Neural-network predictions (not first-principles results)

Calculations on magnesium manganese vanadium oxide (MgMn₂V₂O₈) in Amm2, No. 38 with ML-r²SCAN+U yield a shear modulus of 39 GPa.

With ML-DFT-r2SCAN, we obtain for amorphous silicon aluminum barium oxynitride (Al/(Si+Al+Ba) = 0.31, Ba/(Si+Al+Ba) = 0.08, N/(N+O) = 0.29) (remark: a learned potential made the glass) a static dielectric constant of 7.5.

Calculations on Al₂Si₂O₇ on 4H-SiC with ML-r²SCAN with hybrid band edges (remark: a learned potential made the glass; this method failed a lab check) yield an electron barrier of 1.9 eV.

Calculations on Bi(0001) on LaGaO3(100) (orthorhombic perovskite structure) with ML-r²SCAN+rVV10 (remark: this method failed a lab check) yield a work of separation of 0.4 J/m².

Calculations on the (021) facet of magnesium platinum antimonide (Mg₃PtSb) in Cmcm, No. 63 with ML-DFT-r2SCAN yield a surface energy of 0.7 J/m2.

Calculations on Na₀.₅K₀.₅NbO₃/NaSbO₃ (substrate: LSAT(001)) with an ML model of a dielectric-dependent hybrid with spin–orbit coupling (remark: this method failed a lab check) yield a hole barrier from the first layer into the second of 0.9 eV.

With ML-DFT-r2SCAN, we obtain for Ba₂Ru₅Ag₁₂ intermetallic in R3̄m, No. 166 a plasma frequency of 3.1 eV.

With ML-DFT-HSE06, we obtain for VScSi2 in Pmn21 a predicted band gap of 0.0 eV.

Calculations on potassium copper chloride (KCu₆Cl₁₂) in R3̄, No. 148 with ML-r²SCAN+rVV10 yield a bulk modulus of 26 GPa.

Calculations on the (100) surface of AgInAl4Te8 in C2 with ML-DFT-r2SCAN yield an ionization potential of 5.4 eV.

With ML-DFT-r2SCAN, we obtain for a Sn₂Cu₂Zn₃Be₃Rb₂S₁₂(100) slab in P2₁/c, No. 14 a surface energy of 0.3 J/m2.

Calculations on the CaMg/ZrO₂ interface with ML-DFT-r2SCAN (remark: a learned potential made the glass; this method failed a lab check) yield an effective work function of 3.5 eV.

With an ML model of a dielectric-dependent hybrid with spin–orbit coupling, we obtain for β-Al0.75In0.5Ga0.75O3/β-AlGaO3 on β-Al0.25In0.25Ga1.5O3(−201) (remark: this method failed a lab check) a hole barrier from the first layer into the second of 0.4 eV.

With ML-DFT-HSE06, we obtain for amorphous titanium silicon tantalum oxynitride (Si/(Ti+Si+Ta) = 0.39, Ta/(Ti+Si+Ta) = 0.18, N/(N+O) = 0.39) (remark: a learned potential made the glass) a predicted gap with tail states of 3.0 eV.

Calculations on SrZrO₃/Pb₀.₅Ba₀.₅TiO₃ (substrate: SrTiO₃(001)) with an ML model of a dielectric-dependent hybrid with spin–orbit coupling (remark: this method failed a lab check) yield an electron barrier from the first layer into the second of -2.0 eV.

With ML-DFT-r2SCAN, we obtain for Ce₆Zn₂Ag intermetallic in P222, No. 16 (remark: without LO-TO splitting) a highest zone-center phonon of 152 cm-1.

Calculations on TiLuO₃F in Pc, No. 7 with ML-DFT-r2SCAN yield a bulk modulus of 162 GPa.

With ML-r²SCAN+rVV10 with HSE06 band edges, we obtain for ZrRh₃ (110)/CuGaSe₂ (110) (remark: this method failed a lab check) an electron barrier of 0.5 eV.

With ML-DFT-r2SCAN, we obtain for Sc4ZrO2N4 in C2/m a bulk modulus of 192 GPa.

With ML-r²SCAN+rVV10, we obtain for ML WSi₂N₄ on a Ta (100) electrode a unrelaxed work of separation of 0.8 J/m².

Calculations on Pd₇Se₂ (001)/Si₃Ge (112) [diamond structure (110)] with ML-r²SCAN+rVV10 with HSE06 band edges (remark: this method failed a lab check) yield an electron barrier of 0.5 eV.

With ML-DFT-PBEsol, we obtain for Ni₄Mn₂Er₉Sr₃N₁₂ in Amm2, No. 38 a bulk modulus of 143 GPa.

With ML-r²SCAN+D3, we obtain for a-Ge₀.₀₇As₀.₅₆Se₀.₂₇S₀.₁ (remark: a learned potential made the glass) a predicted gap without tail states of 1.5 eV.

Calculations on a RuO₇N₂(100) slab in P4bm, No. 100 (from the bulk band edges) with ML-DFT-r2SCAN yield an ionization potential of 7.4 eV.